Properties predicted by machine learning for known or invented materials:

| Formula | Symmetry | System | Functional | Remark | Result |
|---|---|---|---|---|---|
| 2L-MgIn₂Se₄ | - | - | ML-r2SCAN+rVV10 | this method failed a lab check | work of separation W_sep 0.256 J/m² |
| amorphous HfO₂ with a Cd₃Al metal gate | - | - | ML-r²SCAN | a learned potential made the glass | W_sep (unrelaxed) 1.06 J/m² |
| Ir1 Ni4 Pd2 Pt7 Zr1 | Pm, monoclinic | - | ML-r²SCAN | - | plasma frequency ωp 3.71 eV |
| Al7W5 | P4/mmm | (110) surface | ML-r²SCAN | - | work function φ 4.48 eV |
| Ca1 N1 O5 Sc1 Sr1 W1 | Imm2, orthorhombic | (112) surface plane | ML-r²SCAN | - | surface formation energy 1.27 J/m² |
| YScIn2 | Fm-3m | - | ML-r²SCAN | - | bulk modulus 67 GPa |
| F7 Pa1 Tl2 | C2/c, monoclinic | - | ML-r²SCAN | - | conduction-band effective mass 30 m_e |
| Nd2 Pu2 Rh2 Sc3 Se3 | P3̄m1, trigonal | - | ML-r²SCAN | - | shear modulus 33.9 GPa |
| Lu2Zn4HfO4S5 | C222 | - | ML-r²SCAN | - | conduction-band effective mass 0.51 m_e |
| Ba1 Ho2 S4 | Pnma, orthorhombic | calculated at 300 K | ML-r2SCAN+rVV10 | - | κ_lat without phonon-isotope scattering 3.7 W/(m K) |
| As3 Be2 F1 Mg3 | P2₁/m, monoclinic | - | ML-HSE06 | - | low-frequency dielectric constant 19.8 |
| Hf3 Ir5 | R3̄m, rhombohedral | (0001) surface plane | ML-r²SCAN | - | E_ads of H₂O (r2SCAN) -0.85 eV |
| ScCu₂Ga/H-terminated diamond(111) metal-semiconductor junction | - | - | ML-r²SCAN | - | interfacial energy per unit area (γ_int) 0.09 J/m² |
| MgV2O4 | I41/a | Mg migration by the vacancy mechanism, charge: 2, path: the easiest | ML-r2SCAN+U on a learned potential's paths | - | diffusion energy barrier 0.60 eV |
| YZn₁₂/4H-SiC(0001) metal-semiconductor junction | - | - | ML-r²SCAN | - | interfacial energy per unit area (γ_int) 1.88 J/m² |
| AgBr(100) [Fm3̄m] covered by Ta₂B(001) [I4/mcm] | - | - | ML-r2SCAN+rVV10 with HSE06 band edges | this method failed a lab check | n-SBH 0.23 eV |
| In2GeTe4 | I4 | - | ML-r2SCAN+rVV10 | - | bulk modulus 24.5 GPa |
| TaS₂/AlGaN₂(0001̄) metal-semiconductor junction | - | - | ML-r2SCAN with HSE06 band edges | this method failed a lab check | n-SBH 2.21 eV |
| Ag3 Ca2 Y1 | Immm, orthorhombic | (011) surface plane | an ML model of the study of adsorption in HSE06 (starting from r2SCAN's structures) | - | HSE06 adsorption energy of O -2.18 eV |
| BaTi2O4 | C2/c | - | ML-r2SCAN+U, with HSE06's ε∞ | - | low-frequency dielectric constant 16.4 |
| a-SiMgTaON (27.3 at.% Si, 5.2 at.% Mg, 4.4 at.% Ta, 47.3 at.% O and 15.8 at.% N) | - | - | ML-HSE06 | a learned potential made the glass | predicted bandgap energy with band tails included 3.84 eV |
| SrSnO₃/K₀.₅Na₀.₅SbO₃ heterostructure, (001) orientation, at the in-plane lattice constant of Na₀.₅Ag₀.₅NbO₃ | - | - | an ML model of a dielectric-dependent hybrid + spin-orbit coupling | this method failed a lab check | electron barrier from the first layer into the second layer -2.34 eV |
| full-Heusler Ni₂ZrSn | - | - | ML-r2SCAN+rVV10 | - | bulk modulus 169 GPa |
| F6 Pb1 Ru1 | P1̄, triclinic | - | ML-r²SCAN | - | hole effective mass mp* 9.3 m_e |
| Ca1 Mg1 Pd1 | P6̄2m, hexagonal | - | ML-r²SCAN | - | formation energy per atom -0.57 eV per atom |
| 2L-MgGa₂Te₄ | - | - | ML-r2SCAN+rVV10 | this method failed a lab check | work of separation W_sep 0.243 J/m² |
| MgTa₂O₆(101) [P4₂/mnm] covered by Ti(101̄0) [P6₃/mmc] | - | - | ML-r2SCAN+rVV10 with HSE06 band edges | this method failed a lab check | n-SBH 0.45 eV |
| amorphous silicon tin lanthanum oxide (Sn/(Si+Sn+La) = 0.31, La/(Si+Sn+La) = 0.29) | - | - | ML-r2SCAN+rVV10 | a learned potential made the glass | E_form -2.81 eV per atom |
| Cl20 Np3 O3 S2 W2 | C2, monoclinic | - | ML-HSE06 with spin-orbit coupling | - | predicted band gap 1.80 eV |
| Al₀.₇₅Ga₀.₂₅As/Si heterostructure, (110) orientation, at the in-plane lattice constant of Ge | - | - | ML-HSE06 + spin-orbit coupling | this method failed a lab check | electron barrier from the first layer into the second layer -0.56 eV |
| film of Pb(111) on Sr-terminated SrSnO₃(010) | - | - | ML-r2SCAN+rVV10 with HSE06 band edges | - | n-SBH 0.58 eV |
| La₀.₅Bi₀.₅Ga₀.₇₅Sc₀.₂₅O₃/CaSnO₃ heterostructure, (001) orientation, at the in-plane lattice constant of KTa₀.₂₅Nb₀.₇₅O₃ | - | - | an ML model of a dielectric-dependent hybrid + spin-orbit coupling | this method failed a lab check | hole barrier from the first layer into the second layer 1.47 eV |